Task: estimate the ML-PBEsol result for V6Mo6Os5N5 (space group P3112).
Answer: room-temperature resistivity 46.4 μΩ cm

Q: What does ML-r2SCAN+rVV10 give for the (401) facet of Al5GeSb3Te (space group No. 20)?
A: The surface energy per unit area is 0.77 J m-2.

Q: What does ML-r2SCAN+rVV10 give for the dilute limit of Cu doping in Sb (space group No. 166)?
A: The ΔH_sol (elemental solute reference) is 1.14 eV.

Task: estimate the ML-r2SCAN result for a neutral sulfur vacancy defect (VS) in YCu2ScS4 (space group No. 10) (S-rich growth conditions).
Answer: energy of formation 3.55 eV

Task: estimate the ML-PBEsol result for Mg4PdAg2Au (space group No. 5).
Answer: predicted band gap 0.00 eV

Task: estimate the ML-r2SCAN result for the (111) facet of Mg3P2 (space group No. 206) (from the bulk band edges).
Answer: ionization potential 4.46 eV

Q: What does ML-r2SCANh give for Ba8Al8O19 (space group No. 8) (remark: without LO-TO splitting)?
A: The maximum zone-center phonon frequency (no LO-TO splitting) is 888 1/cm.

Q: What does ML-r2SCAN with HSE06's shift give for a-Si31Zr3.1O61.3N4.6 (remark: a learned potential made the glass; this method failed a lab check)?
A: The predicted optical gap E_opt from Tauc extrapolation is 5.49 eV.